Machine-learning estimates, not calculations

{"compound": "Pnma TiB(001) on Fm-3m PbS(110)", "method": "estimated r²SCAN+rVV10", "remark": "this method failed a lab check: work of separation", "work of separation per unit area [J/m²]": 2.42}
{"compound": "P2/c MgWO4(11-1) on I-42d AgGaS2(101)", "method": "estimated r²SCAN+rVV10", "work of separation per unit area [J/m²]": 0.46}
{"compound": "P63/mmc Ti3Al(0001) on R-3 MgPdF6(0001)", "method": "estimated r²SCAN+rVV10", "remark": "this method failed a lab check: work of separation", "work of separation per unit area [J/m²]": 7.77}
{"compound": "P42/nmc Nb4O5(201) on Fm-3m NbC(100)", "method": "estimated r²SCAN+rVV10", "work of separation per unit area [J/m²]": 1.62}
{"compound": "Fm-3m YH2(110) on F-43m InP(110)", "method": "estimated r²SCAN+rVV10", "remark": "this method failed a lab check: work of separation", "work of separation per unit area [J/m²]": 1.37}
{"compound": "hexagonal carbon(0001) on a tin telluride (111) substrate", "method": "estimated r²SCAN+rVV10", "remark": "this method failed a lab check: work of separation", "work of separation per unit area [J/m²]": 0.27}
{"compound": "Cmc21 MoP2(111) on P6/mmm NbB2(10-11)", "method": "estimated r²SCAN+rVV10", "work of separation per unit area [J/m²]": 2.29}
{"compound": "hafnium diboride (10-11) on a rhombohedral lanthanum aluminate (11-20) substrate", "method": "estimated r²SCAN+rVV10", "remark": "this method failed a lab check: work of separation", "work of separation per unit area [J/m²]": 2.02}
{"compound": "magnesium stannide (111) on a lithium cobalt oxide (0001) substrate", "method": "estimated r²SCAN+rVV10", "work of separation per unit area [J/m²]": 1.31}
{"compound": "titanium aluminide (101) on a bismuth triiodide (0001) substrate", "method": "estimated r²SCAN+rVV10", "remark": "this method failed a lab check: work of separation", "work of separation per unit area [J/m²]": 0.9}
{"compound": "I4/mmm ZrAl3(001) on Fddd TiSi2(010)", "method": "estimated r²SCAN+rVV10", "work of separation per unit area [J/m²]": 2.69}
{"compound": "thallium(10-11) on a VNi3(101) substrate", "method": "estimated r²SCAN+rVV10", "work of separation per unit area [J/m²]": 2.65}
{"compound": "copper monotelluride (001) on a lead chlorofluoride (001) substrate", "method": "estimated r²SCAN+rVV10", "remark": "this method failed a lab check: work of separation", "work of separation per unit area [J/m²]": 0.27}
{"compound": "niobium diboride (10-11) on a Ti3InN(100) substrate", "method": "estimated r²SCAN+rVV10", "work of separation per unit area [J/m²]": 3.69}
{"compound": "titanium nitride (001) (rock salt type) covered by Al3Sc(111)", "method": "estimated r²SCAN+rVV10", "remark": "this method has passed no lab check, and failed one on pairs that react", "interface separation energy [J/m²]": 1.65}
{"compound": "P63/mmc LiO(10-10) on Fm-3m MgO(100)", "method": "estimated r²SCAN+rVV10", "work of separation per unit area [J/m²]": 0.94}
{"compound": "Rb2PtS2(013) on a magnesium iodide (0001) substrate", "method": "estimated r²SCAN+rVV10", "work of separation per unit area [J/m²]": 0.34}
{"compound": "ruthenium(0001) on a BaAg5(0001) substrate", "method": "estimated r²SCAN+rVV10", "work of separation per unit area [J/m²]": 2.71}
{"compound": "Sr-terminated SrVO3(001) (cubic perovskite type) covered by ruthenium(0001)", "method": "estimated r²SCAN+rVV10", "remark": "this method has passed no lab check, and failed one on pairs that react", "interface separation energy [J/m²]": 1.27}
{"compound": "platinum silicide (011) (MnP type) covered by iron(110)", "method": "estimated r²SCAN+rVV10", "remark": "this method has passed no lab check, and failed one on pairs that react", "interface separation energy [J/m²]": 3.36}
{"compound": "bcc tungsten(110) on a tin disulfide (0001) substrate", "method": "estimated r²SCAN+rVV10", "remark": "this method failed a lab check: work of separation", "work of separation per unit area [J/m²]": 3}
{"compound": "Pm-3n Mo3Ga(100) on P4/nmm TaMoN(001)", "method": "estimated r²SCAN+rVV10", "work of separation per unit area [J/m²]": 2.34}
{"compound": "scandium arsenide (100) on a zirconium silicon selenide (001) substrate", "method": "estimated r²SCAN+rVV10", "work of separation per unit area [J/m²]": 0.37}
{"compound": "titanium monoxide (001) on a beryllium selenide (110) substrate", "method": "estimated r²SCAN+rVV10", "remark": "this method failed a lab check: work of separation", "work of separation per unit area [J/m²]": 1.22}
{"compound": "Fd-3m YRh2(111) on P63/mmc Ti2AlC(0001)", "method": "estimated r²SCAN+rVV10", "work of separation per unit area [J/m²]": 3.79}
{"compound": "ErMg(100) on a germanium(100) substrate", "method": "estimated r²SCAN+rVV10", "remark": "this method failed a lab check: work of separation", "work of separation per unit area [J/m²]": 2.72}
{"compound": "niobium tetratelluride (100) on a diplatinum silicide (112) substrate", "method": "estimated r²SCAN+rVV10", "work of separation per unit area [J/m²]": 1.02}
{"compound": "Im-3m K(110) on Imm2 Cu2SnTe3(010)", "method": "estimated r²SCAN+rVV10", "work of separation per unit area [J/m²]": 1.48}
{"compound": "cubic carbon(111) on a cadmium chloride (0001) substrate", "method": "estimated r²SCAN+rVV10", "work of separation per unit area [J/m²]": 0.13}
{"compound": "Nb(110) on WB(112) (α-MoB structure)", "method": "estimated r²SCAN+rVV10", "remark": "this method has passed no lab check, and failed one on pairs that react", "interface separation energy [J/m²]": 4.85}
{"compound": "Ru(0001) on Ti-ended Ti2GaC(0001) (211 MAX structure)", "method": "estimated r²SCAN+rVV10", "remark": "this method has passed no lab check, and failed one on pairs that react", "interface separation energy [J/m²]": 5.63}
{"compound": "cobalt monogermanide (100) on an aluminum fluoride (01-12) substrate", "method": "estimated r²SCAN+rVV10", "remark": "this method failed a lab check: work of separation", "work of separation per unit area [J/m²]": 0.39}